Compound & Space group & Theory & Result \\
\hline
Cd$_{4}$B$_{6}$O$_{13}$ & I$\bar{4}$3m, No. 217 & ML-r2SCAN & ion-clamped dielectric constant (r²SCAN) 3.4 \\
AlNbO$_{4}$ (aluminum niobate) & P2/c, No. 13 & ML-HSE06 & high-frequency relative permittivity 4.4 \\
Al$_{2}$W$_{6}$Se$_{4}$S$_{11}$ & R3, No. 146 & ML-r2SCAN & ion-clamped dielectric constant (r²SCAN) 10 \\
LiGaSe$_{2}$ (lithium gallium selenide) & Cc, No. 9 & ML-r2SCAN & high-frequency relative permittivity 5.3 \\
AlTe (aluminum monotelluride) & R3m, No. 160 & ML-HSE06 & high-frequency relative permittivity 7.1 \\
PbBi$_{2}$Si$_{3}$O$_{9}$(TeO$_{3}$) & P2$_{1}$3, No. 198 & ML-r2SCAN & ion-clamped dielectric constant (r²SCAN) 4.0 \\
NaTbO$_{2}$ & R$\bar{3}$m, No. 166 & ML-HSE06 & high-frequency relative permittivity 3.3 \\
In$_{2}$Ga$_{4}$Si$_{2}$O$_{13}$ & Pn$\bar{3}$m, No. 224 & ML-HSE06 & high-frequency relative permittivity 3.4 \\
ordered Rb$_{1.5}$Li$_{0.5}$ZnSiSn$_{4}$ & P$\bar{4}$, No. 81 & ML-r2SCAN & ion-clamped dielectric constant (r²SCAN) 16 \\
CoNi(AsO$_{4}$)$_{2}$ & C2/m, No. 12 & ML-HSE06 & high-frequency relative permittivity 5.4 \\
SrSc$_{2}$F$_{8}$ & I$\bar{4}$2m, No. 121 & ML-HSE06 & high-frequency relative permittivity 2.3 \\
BaSrTiF$_{6}$ & C2/m, No. 12 & ML-r²SCAN+U and HSE06 & high-frequency relative permittivity 2.2 \\
Mg$_{12}$Bi$_{2}$Te$_{2}$Pb$_{5}$Se$_{8}$S$_{10}$ & P2/c, No. 13 & ML-r2SCAN & ion-clamped dielectric constant (r²SCAN) 9 \\
SnH$_{6}$C$_{2}$OSF$_{2}$ & P$\bar{1}$, No. 2 & ML-r2SCAN & ion-clamped dielectric constant (r²SCAN) 2.8 \\
ZnInAsSe & R3m, No. 160 & ML-r2SCAN & ion-clamped dielectric constant (r²SCAN) 9 \\
Hf$_{3}$Mg$_{6}$Se$_{4}$O$_{8}$ & P4$_{1}$22, No. 91 & ML-r²SCAN0 & high-frequency relative permittivity 4.1 \\
Rb4LiSn8TeBr19 & P1 & ML-HSEsol & high-frequency relative permittivity 4.6 \\
SnHfS3 & Pnma & ML-HSE06 & high-frequency relative permittivity 7.7 \\
Ca$_{3}$InGaCl$_{3}$F$_{9}$ & P6$_{3}$/m, No. 176 & ML-HSE06 & high-frequency relative permittivity 2.5 \\
SrWO$_{4}$ (strontium tungstate) & P2$_{1}$/c, No. 14 & ML-HSE06 & high-frequency relative permittivity 3.5 \\
AgAlO$_{2}$ (silver aluminate) & R$\bar{3}$m, No. 166 & ML-r2SCAN & high-frequency relative permittivity 5.4 \\
Al2Bi2Te2Se3S & P1 & ML-HSE06+D3 & high-frequency relative permittivity 9 \\
Zn$_{3}$Mn$_{9}$O$_{16}$ & P$\bar{4}$m2, No. 115 & ML-HSE06 & high-frequency relative permittivity 4.6 \\
Lu$_{3}$Sc$_{3}$MoO$_{12}$ & R$\bar{3}$, No. 148 & ML-r2SCAN & high-frequency relative permittivity 5.0 \\